Estimates from a network trained on simulations.

At the ML-r2SCAN+rVV10 level, P4/mmm FeNi(100) on P63/mmc Zn(0001) shows a shortest nearest-neighbour distance across the interface of 2.44 Å.

At the ML-r2SCAN level, Ta8Nb4Cu6C3N3 (P4/nmm, no. 129) shows a spectral reflectance R(λ) at 550 nm of 53.6 %.

According to ML-r2SCAN, MnCr2ZrS6 (R3) has a spontaneous magnetization of 0.215 T.

According to ML-r2SCAN+rVV10, GeTe3Pd4Au3 (R-3m, no. 166) has a minimum plasma frequency of 3.36 eV.

According to ML-r2SCAN, Mg3Nb6Ga2 (C2/m) has an interband ε2 at 1 eV of 40.4.

According to ML-r2SCAN, a neutral Fe-site vacancy in YFeSn2 (P21/m, no. 11) has a vacancy-induced change in total magnetic moment of 2.050 μB.

At the ML-r2SCAN+rVV10 level, TlBiTe2 (R-3m, no. 166) (temperature: 300 K) shows a lattice thermal conductivity at a grain size of 100 nm of 0.86 W/mK.

At the ML-r2SCAN+rVV10 level, Bi4Te3Se3 (Cm, no. 8) shows a vibrational free energy F_vib at T = 298 K of -71 meV per atom.